RbCd2In8As9Se5 (space group Pca21)
functional: ML-r2SCAN+rVV10 and r2SCAN
maximum piezoelectric energy-harvesting figure of merit (FOM): 0.28 GPa